Crystal & Method & Remark & VBO (first layer − the second layer) [eV] \\
\hline
β-(Al$_{x}$Ga$_{1-x}$)$_{2}$O$_{3}$ (x = 0.25)/β-AlIn$_{x}$Ga$_{1-x}$O$_{3}$ (x = 0.5) interface, coherently strained to (010)-oriented β-Ga$_{2}$O$_{3}$ & an ML model of a dielectric-dependent hybrid with spin–orbit coupling & this method failed a lab check & 0.12 \\
β-Al$_{0.25}$In$_{0.25}$Ga$_{1.5}$O$_{3}$/β-(Al$_{x}$In$_{1-x}$)$_{2}$O$_{3}$ (x = 0.75) interface, coherently strained to (001)-oriented β-Al$_{0.25}$Ga$_{1.75}$O$_{3}$ & an ML model of a dielectric-dependent hybrid with spin–orbit coupling & this method failed a lab check & 0.27 \\
Sr0.5Pb0.5HfO3/PbZrO3 on PbTiO3(001) & an ML model of a dielectric-dependent hybrid with spin–orbit coupling & this method failed a lab check & 0.04 \\
β-AlGaO3/β-Al0.5In0.5GaO3 on β-Al0.25In0.5Ga1.25O3(010) & an ML model of a dielectric-dependent hybrid with spin–orbit coupling & this method failed a lab check & -0.15 \\
Ba0.5Sr0.5TiO3/SrGeO3 on LaScO3(001) & an ML model of a dielectric-dependent hybrid with spin–orbit coupling & this method failed a lab check & 0.07 \\
BaHf$_{x}$Sn$_{1-x}$O$_{3}$ (x = 0.25)/La$_{x}$Bi$_{1-x}$YO$_{3}$ (x = 0.5) interface, coherently strained to (001)-oriented PbZr$_{0.5}$Hf$_{0.5}$O$_{3}$ & an ML model of a dielectric-dependent hybrid with spin–orbit coupling & this method failed a lab check & -1.53 \\
SrTiO$_{3}$/Ba$_{x}$Sr$_{1-x}$TiO$_{3}$ (x = 0.5) interface, coherently strained to (001)-oriented NdGaO$_{3}$ & an ML model of a dielectric-dependent hybrid with spin–orbit coupling & this method failed a lab check & -0.07 \\
YAl$_{x}$Sc$_{1-x}$O$_{3}$ (x = 0.5)/Ba$_{x}$Sr$_{1-x}$TiO$_{3}$ (x = 0.5) interface, coherently strained to (001)-oriented SrHf$_{0.25}$Ti$_{0.75}$O$_{3}$ & an ML model of a dielectric-dependent hybrid with spin–orbit coupling & this method failed a lab check & -0.42 \\
CaZrO3/Sr0.5Pb0.5SnO3 on BiSc0.75In0.25O3(001) & an ML model of a dielectric-dependent hybrid with spin–orbit coupling & this method failed a lab check & -0.93 \\
Ba$_{0.5}$Sr$_{0.5}$Ti$_{0.5}$Ge$_{0.5}$O$_{3}$/BaHf$_{x}$Sn$_{1-x}$O$_{3}$ (x = 0.25) interface, coherently strained to (001)-oriented LaScO$_{3}$ & an ML model of a dielectric-dependent hybrid with spin–orbit coupling & this method failed a lab check & 0.78 \\
AgSbO3/BiAl0.75Sc0.25O3 on LaAl0.75Ga0.25O3(001) & an ML model of a dielectric-dependent hybrid with spin–orbit coupling & this method failed a lab check & -0.18 \\
SrHf$_{x}$Ti$_{1-x}$O$_{3}$ (x = 0.75)/Ba$_{0.5}$Sr$_{0.5}$Zr$_{0.75}$Sn$_{0.25}$O$_{3}$ interface, coherently strained to (001)-oriented Sr$_{0.5}$Pb$_{0.5}$HfO$_{3}$ & an ML model of a dielectric-dependent hybrid with spin–orbit coupling & this method failed a lab check & 0.30 \\
BaHf$_{x}$Sn$_{1-x}$O$_{3}$ (x = 0.5)/Ba$_{0.5}$Pb$_{0.5}$Hf$_{0.25}$Ti$_{0.75}$O$_{3}$ interface, coherently strained to (001)-oriented SrTiO$_{3}$ & an ML model of a dielectric-dependent hybrid with spin–orbit coupling & this method failed a lab check & -1.26 \\
β-(Al$_{x}$Ga$_{1-x}$)$_{2}$O$_{3}$ (x = 0.375)/β-(In$_{x}$Ga$_{1-x}$)$_{2}$O$_{3}$ (x = 0.125) interface, coherently strained to (001)-oriented β-In$_{0.25}$Ga$_{1.75}$O$_{3}$ & an ML model of a dielectric-dependent hybrid with spin–orbit coupling & this method failed a lab check & 0.00 \\
SrZrO3/La0.5Y0.5ScO3 on KTaO3(001) & an ML model of a dielectric-dependent hybrid with spin–orbit coupling & this method failed a lab check & -0.58 \\
K₀.₅Na₀.₅TaO₃/BiAl₀.₂₅Sc₀.₇₅O₃ heterojunction on a (001) PbHfO₃ substrate & an ML model of a dielectric-dependent hybrid with spin–orbit coupling & this method failed a lab check & -0.53 \\
K$_{0.5}$Na$_{0.5}$Nb$_{0.5}$Sb$_{0.5}$O$_{3}$/KTa$_{x}$Sb$_{1-x}$O$_{3}$ (x = 0.75) interface, coherently strained to (001)-oriented PbHf$_{0.25}$Ti$_{0.75}$O$_{3}$ & an ML model of a dielectric-dependent hybrid with spin–orbit coupling & this method failed a lab check & -0.02 \\
SrHfO$_{3}$/BiAlO$_{3}$ interface, coherently strained to (001)-oriented CaTiO$_{3}$ & an ML model of a dielectric-dependent hybrid with spin–orbit coupling & this method failed a lab check & -1.09 \\
SrZr0.75Sn0.25O3/Ba0.5Ca0.5Zr0.25Hf0.75O3 on SrZrO3(001) & an ML model of a dielectric-dependent hybrid with spin–orbit coupling & this method failed a lab check & -0.03 \\
K$_{x}$Ag$_{1-x}$TaO$_{3}$ (x = 0.5)/Sr$_{0.5}$Ca$_{0.5}$Sn$_{0.25}$Ti$_{0.75}$O$_{3}$ interface, coherently strained to (001)-oriented Na$_{0.5}$Ag$_{0.5}$NbO$_{3}$ & an ML model of a dielectric-dependent hybrid with spin–orbit coupling & this method failed a lab check & 0.35 \\
SrSnO$_{3}$/K$_{x}$Na$_{1-x}$TaO$_{3}$ (x = 0.5) interface, coherently strained to (001)-oriented KTaO$_{3}$ & an ML model of a dielectric-dependent hybrid with spin–orbit coupling & this method failed a lab check & -0.48 \\
La$_{0.5}$Bi$_{0.5}$Al$_{0.25}$Sc$_{0.75}$O$_{3}$/NaNbO$_{3}$ interface, coherently strained to (001)-oriented KTaO$_{3}$ & an ML model of a dielectric-dependent hybrid with spin–orbit coupling & this method failed a lab check & 0.66 \\
β-Al0.5Ga1.5O3/β-Al1.25Ga0.75O3 on β-Ga2O3(−201) & an ML model of a dielectric-dependent hybrid with spin–orbit coupling & this method failed a lab check & 0.25 \\
PbHfO$_{3}$/PbTiO$_{3}$ interface, coherently strained to (001)-oriented LSAT & an ML model of a dielectric-dependent hybrid with spin–orbit coupling & this method failed a lab check & -0.22 \\